Neural-network predictions for possibly hypothetical materials.

We ran ML-r²SCAN and r²SCAN+rVV10 on SrNb$_2$F$_{12}$ (#115) and found that its ion-clamped dielectric constant is 2.18.
We ran ML-r2SCAN on Ag$_3$In$_3$Ca$_2$SrF$_{18}$ (#129) and found that its ion-clamped dielectric constant is 2.44.
When MnZn$_3$Se$_4$ (#31) is calculated with ML-HSE06, the ion-clamped dielectric constant is 5.87.
We ran ML-r²SCAN+U and PBEsol+U on V$_2$Ti$_3$Y$_4$O$_{12}$ (#74) and found that its ion-clamped dielectric constant is 6.88.
When Sc$_2$Sr$_3$O$_6$ (#167) is calculated with ML-r2SCAN, the electronic dielectric permittivity ε$_{el}$ (r2SCAN meta-GGA) is 3.88.
When PtZnF$_6$ (#148) is calculated with ML-HSE06, the ion-clamped dielectric constant is 2.75.
When Na$_2$AsTe$_2$ (#19) is calculated with ML-r2SCAN, the ion-clamped dielectric constant is 7.32.
We ran ML-r2SCAN on dysprosium oxytelluride (Dy$_2$O$_2$Te) (#139) and found that its ion-clamped dielectric constant is 6.42.
When SnInAgS$_4$ (#95) is calculated with ML-r2SCAN, the electronic dielectric permittivity ε$_{el}$ (r2SCAN meta-GGA) is 7.34.
When Rb$_3$CaCO$_7$P (#4) is calculated with ML-HSE06, the ion-clamped dielectric constant is 2.37.
When orthorhombic gadolinium scandate is calculated with ML-HSE06, on the structure from r²SCAN, the electronic contribution to the relative permittivity at the HSE06 level is 4.19.
We ran ML-r2SCAN on pyrochlore thulium pyrogermanate and found that its ion-clamped dielectric constant is 4.02.
We ran ML-r2SCAN on Sr$_2$MgS$_3$ (#44) and found that its ion-clamped dielectric constant is 4.21.
When Ba2CaC6O6Sb6 (R-3) is calculated with ML-HSE06, the ion-clamped dielectric constant is 5.42.
When NbMg$_2$N$_3$ (#87) is calculated with ML-r2SCAN, the electronic dielectric permittivity ε$_{el}$ (r2SCAN meta-GGA) is 4.92.
When CaCd2Se3 (Cc) is calculated with ML-r2SCAN, the electronic dielectric permittivity ε$_{el}$ (r2SCAN meta-GGA) is 5.14.